Output of a DFT surrogate (not first-principles results):

ML-r²SCAN+rVV10 and r²SCAN run on PbHgMgSe4 in Ama2 finished: largest effective e_31 of a substrate-clamped film = 0.40 C m⁻²
ML-r2SCAN run on LaSbS3 in Pna2_1 finished: largest effective e_31 of a substrate-clamped film = 0.78 C m⁻²
ML-r²SCAN+rVV10 and r²SCAN run on KH18C21Br7O4 in P2_1 finished: largest effective e_31 of a substrate-clamped film = 0.075 C m⁻²
ML-r2SCAN run on YScGa2Se2O4 in R3 finished: largest effective e_31 of a substrate-clamped film = 0.49 C m⁻²